Machine-learning estimates for possibly hypothetical materials (not simulated directly).

Calculations on Nb3Mo on amorphous Al2O3 with 4.5 O/nm² between them with ML-r2SCAN (remark: a learned potential made the glass) yield a unrelaxed work of separation of 2.4 J/m². Calculations on the crystalline MoTa/a-HfSiO4 interface with ML-r2SCAN (remark: a learned potential made the glass) yield a unrelaxed work of separation of 2.0 J/m². With ML-r2SCAN, we obtain for the Tc3Pt/a-ZrO2 interface (remark: a learned potential made the glass) a unrelaxed work of separation of 2.5 J/m². With ML-r2SCAN, we obtain for the crystalline Cu3W/a-Al2O3 interface, with 7 interfacial O atoms per nm² (remark: a learned potential made the glass) a unrelaxed work of separation of 2.2 J/m². Calculations on the Pb3Ta/a-SiO2 interface with ML-r2SCAN (remark: a learned potential made the glass) yield a unrelaxed work of separation of 0.0 J/m². With ML-r2SCAN, we obtain for the crystalline Al3MoS4/a-Al2O3 interface, with 7 interfacial O atoms per nm² (remark: a learned potential made the glass) a unrelaxed work of separation of 3.1 J/m². Calculations on the MoNb/a-Al2O3 interface, with 4.5 interfacial O atoms per nm² with ML-r2SCAN (remark: a learned potential made the glass) yield a unrelaxed work of separation of 2.3 J/m². Calculations on Hf3Bi on amorphous ZrO2 with ML-r2SCAN (remark: a learned potential made the glass) yield a unrelaxed work of separation of 2.6 J/m². Calculations on the CdHf/a-HfO2 interface, with 4.5 interfacial O atoms per nm² with ML-r2SCAN (remark: a learned potential made the glass) yield a unrelaxed work of separation of 3.6 J/m². Calculations on crystalline Al3ZrN4 on amorphous ZrO2 with ML-r2SCAN (remark: a learned potential made the glass) yield a unrelaxed work of separation of 3.1 J/m². Calculations on AgV on amorphous ZrO2 with ML-r2SCAN (remark: a learned potential made the glass) yield a unrelaxed work of separation of 1.1 J/m². With ML-r2SCAN, we obtain for the largely disordered PtY/a-HfO2 interface, with 4.5 interfacial O atoms per nm² (remark: a learned potential made the glass) a unrelaxed work of separation of 3.7 J/m². With ML-r2SCAN, we obtain for FeSb on amorphous HfO2 (remark: a learned potential made the glass) a unrelaxed work of separation of 0.3 J/m². With ML-r2SCAN, we obtain for the Zn3Si/a-HfSiO4 interface (remark: a learned potential made the glass) a unrelaxed work of separation of 0.6 J/m². With ML-r2SCAN, we obtain for GaPt on amorphous ZrO2 with 7 O/nm² between them (remark: a learned potential made the glass) a unrelaxed work of separation of 3.2 J/m². Calculations on the Co3Ba/a-HfSiO4 interface with ML-r2SCAN (remark: a learned potential made the glass) yield a unrelaxed work of separation of 1.7 J/m². Calculations on the crystalline Ir3Zn/a-HfO2 interface, with 7 interfacial O atoms per nm² with ML-r2SCAN (remark: a learned potential made the glass) yield a unrelaxed work of separation of 2.1 J/m². With ML-r2SCAN, we obtain for crystalline Ta3Mo on amorphous ZrO2 with 7 O/nm² between them (remark: a learned potential made the glass) a unrelaxed work of separation of 3.0 J/m². With ML-r2SCAN, we obtain for the crystalline Mo3Ti/a-Al2O3 interface (remark: a learned potential made the glass) a unrelaxed work of separation of 2.7 J/m². Calculations on Nb3Sc on amorphous ZrO2 with ML-r2SCAN (remark: a learned potential made the glass) yield a unrelaxed work of separation of 4.1 J/m². Calculations on the NbMg/a-ZrO2 interface with ML-r2SCAN (remark: a learned potential made the glass) yield a unrelaxed work of separation of 2.1 J/m². With ML-r2SCAN, we obtain for the Ga3Ca/a-ZrO2 interface (remark: a learned potential made the glass) a unrelaxed work of separation of 1.9 J/m². With ML-r2SCAN, we obtain for largely disordered AlW on amorphous ZrO2 (remark: a learned potential made the glass) a unrelaxed work of separation of 3.0 J/m². With ML-r2SCAN, we obtain for the La3Ba/a-HfO2 interface (remark: a learned potential made the glass) a unrelaxed work of separation of 2.7 J/m².